Estimated by a model fitted to DFT

Calculations on the Br_O substitutional defect as a nearest neighbour of C at an interstitial site in monoclinic HfO2 [P21/c] with ML-HSE06 yield an association energy for Br_O(0) + C_i(-2) → Br_O–C_i(-2) of 1.27 eV.